Machine-learning estimates, not calculations

{"formula": "4H-silicon carbide", "sg": "P6_3mc", "case": "interstitial sodium adjacent to interstitial hydrogen", "xc": "ML-hybrid DFT (HSE06)", "E_bind ((H_i-Na_i) (q = 0) from H_i (q = -1) + Na_i (q = +1), energy released on pairing) [eV]": 0.9}
{"formula": "sapphire (alumina)", "case": "molybdenum atom occupying an aluminum lattice site adjacent to an iron atom occupying an aluminum lattice site", "xc": "ML-predicted hybrid DFT (HSE06)", "remark": "shallow levels aren't counted", "(0/1−) level relative to the valence band maximum [eV]": 4.84}
{"formula": "ordered Hf0.5Zr0.5O2", "sg": "Pc", "case": "interstitial oxygen adjacent to a beryllium atom occupying a zirconium lattice site, ordered alloy structure", "xc": "surrogate hybrid DFT (HSE06)", "remark": "shallow levels aren't counted", "(1+/0) level relative to the valence band maximum [eV]": 0.95}
{"formula": "wurtzite ZnO", "sg": "P63mc", "case": "C on Zn's site next to Mg on Zn's site", "xc": "ML-predicted hybrid DFT (HSE06)", "E_bind (Fermi energy at the valence band edge, energy released on pairing) [eV]": 0.16}